Properties predicted by machine learning (not calculations)

Li4Ge2Pb2SeS9 (P3)
functional: ML-r2SCAN
hole effective mass mh*: 1.95 m0

monoclinic MgCd₂S₃ (#9)
functional: ML-r2SCAN
hole effective mass mh*: 1.24 m0

monoclinic Na₂AgVI₆ (#12)
functional: ML-r²SCAN+U+rVV10
hole effective mass mh*: 1.51 m0

triclinic K₈Na₃Li₈CoO₁₆ (#2)
functional: ML-r²SCAN+U
hole effective mass mh*: 11.4 m0

monoclinic TlF₃ (thallium(III) fluoride) (#12)
functional: ML-r²SCAN+rVV10
hole effective mass mh*: 5.2 m0

monoclinic Ba₃WMn₂O₉ (#14)
functional: ML-r²SCAN+U
hole effective mass mh*: 1.21 m0

triclinic Cu₂ReMn₄(AsO₄)₆ (#1)
functional: ML-r²SCAN+U
hole effective mass mh*: 7.6 m0

monoclinic ordered BaSn₀.₅Ge₀.₅Br₄ (#12)
functional: ML-r²SCAN+rVV10
hole effective mass mh*: 1.22 m0

triclinic Mg₂In₄Bi₄O₁₅ (#2)
functional: ML-r2SCAN
hole effective mass mh*: 5.1 m0

tetragonal LaCu₂PuO₂S₂ (#99)
functional: ML-r2SCAN
hole effective mass mh*: 7.3 m0

Zr2Tl3AuS10 (P-3)
functional: ML-r²SCAN+rVV10
hole effective mass mh*: 1.11 m0

triclinic NaSbAsPtS (#2)
functional: ML-r2SCAN
hole effective mass mh*: 0.52 m0